These calculated values have been blurred a little, so none is exact.

Our approximate r2SCAN+rVV10 with HSE06 band edges estimate of the ΔEc (SnSe₂ relative to SnS) for a SnSe₂/SnS van der Waals heterostructure (remark: unreliable, as it has next to no gap) is -1.7 eV.
The value we adopt for the approximate r2SCAN+rVV10 with HSE06 band edges ΔEc (PtS₂ relative to MoSi₂N₄) of a PtS₂/MoSi₂N₄ van der Waals heterostructure is -0.6 eV.
Based on approximate r2SCAN+rVV10 with HSE06 band edges, the ΔEc (HfSSe relative to WTe₂) for HfSSe on WTe2 (remark: unreliable, as it has next to no gap) is estimated at about -1.19 eV.
Question: For a ZnPS₃/GaS van der Waals heterostructure, what is the ΔEc (ZnPS₃ relative to GaS) in approximate r2SCAN+rVV10 with HSE06 band edges? Answer: -0.26 eV.
The table lists the approximate r2SCAN+rVV10 with HSE06 band edges ΔEc (LaOBr relative to MoSeTe) for a LaOBr/MoSeTe van der Waals heterostructure as about 1.32 eV.
Note on a Mo₀.₅W₀.₅Se₂/MoS₂ van der Waals heterostructure: ΔEc (Mo₀.₅W₀.₅Se₂ relative to MoS₂) with approximate r2SCAN+rVV10 with HSE06 band edges is 0.26 eV.
Property: ΔEc (PbBi₂Te₄ relative to BiTeBr); system: PbBi2Te4 on BiTeBr; approximate r2SCAN+rVV10 with HSE06 band edges value: 0.0 eV.
For a PtTeSe/Mo₀.₇₅W₀.₂₅Te₂ van der Waals heterostructure, the ΔEc (PtTeSe relative to Mo₀.₇₅W₀.₂₅Te₂) at the approximate r2SCAN+rVV10 with HSE06 band edges level of theory is about -0.76 eV.
If you need the ΔEc (PbO relative to Mo₀.₂₅W₀.₇₅Te₂) for PbO on Mo0.25W0.75Te2, approximate r2SCAN+rVV10 with HSE06 band edges gives 1.74 eV.
For a system consisting of an In2Se3-tet/GaS van der Waals heterostructure, the approximate r2SCAN+rVV10 with HSE06 band edges ΔEc (In₂Se₃-tet relative to GaS) is about -0.7 eV.
The ΔEc (ZrSe₃ relative to ZrSe₂) for a ZrSe₃/ZrSe₂ van der Waals heterostructure, according to approximate r2SCAN+rVV10 with HSE06 band edges, is 0.1 eV.
